Estimates from a network trained on simulations for real and hypothetical materials (not simulated directly)

We ran ML-r²SCAN on the AlCa₆Cu₂ (103) surface (Immm) and found that its WF is 2.9 eV.
When the Al₂BaGe₂O₈ (101̄1) surface (P3̄) (from the bulk band edges) is calculated with ML-HSE06, the ionization potential (IP) is 8.8 eV.
We ran ML-r²SCAN on Hf₃In₄Ti₂ (C2/m) and found that its bulk modulus B is 101 GPa.
We ran ML-r²SCAN with HSE06 band edges on N_O in O₂Pt (Pnnm) (remark: further charges may be stable) and found that its charge-state transition level (+1/0) referenced to the VBM is 0.3 eV.